# Output of a DFT surrogate for materials that may not exist (not calculations)

Calculations on the (13-3) surface of monoclinic Lu2S3O12 [C2/c, #15] (from the bulk band edges) with ML-hybrid DFT (HSE06) yield a VBM depth below vacuum of 9.37 eV.